crystal & space group & system & functional & remark & result \\
\hline
ScAs(10$\bar{1}$0) surface & P6$_{3}$/mmc & - & ML-r²SCAN & - & work function 4.58 eV \\
amorphous Si68Ti32 oxynitride with 11% N & - & - & an ML model of a learned potential & - & dens. 2.72 g/cm3 \\
EuBi2O4I & P4/mmm & - & ML-HSE & - & estimated VBM–CBM gap 2.02 eV \\
CsPd$_{2}$S$_{3}$ & R$\bar{3}$m & - & ML-r2SCAN+rVV10 & - & formation energy per atom -0.77 eV/atom \\
Pm-3m Pd3Sn(100) on Fm-3m Pt(100) & - & - & ML-r2SCAN+rVV10 & this method failed a lab check & ideal work of separation 4.25 J/m2 \\
TiC(100)/Y$_{3}$TaO$_{7}$(110) interface & - & - & ML-r2SCAN+rVV10 with HSE06 band edges & this method failed a lab check & E$_{c}$ − E$_{F}$ at the interface 1.89 eV \\
interface of Si$_{0.125}$Ge$_{0.875}$ with GaAs, pseudomorphic on Al$_{0.4375}$Ga$_{0.5625}$As$_{0.625}$Sb$_{0.375}$(110) & - & - & ML-HSE06 + spin-orbit coupling & this method failed a lab check & valence band offset of Si$_{0.125}$Ge$_{0.875}$ with respect to GaAs 0.51 eV \\
ordered Au$_{3}$Ta$_{0.5}$Nb$_{0.5}$Se$_{4}$ & F$\bar{4}$3m & at T = 300 K & ML-r²SCAN & - & lattice thermal conductivity without isotope scattering 1.06 W m⁻¹ K⁻¹ \\
CrPtAl(10$\bar{1}$2) surface & P6$_{3}$/mmc & - & ML-GGA-PBEsol & - & work function 4.68 eV \\
Li$_{2}$AgAs & Cmcm & - & ML-r2SCAN and r2SCAN+rVV10 & - & static dielectric constant 19.0 \\
PH20N16ClO8 & P-1 & - & ML-r2SCAN+rVV10 & - & hole effective mass m$_{h}$* 17.0 m0 \\
SrCu$_{6}$Ga$_{6}$ & Immm & - & ML-r²SCAN & - & bulk modulus 103 GPa \\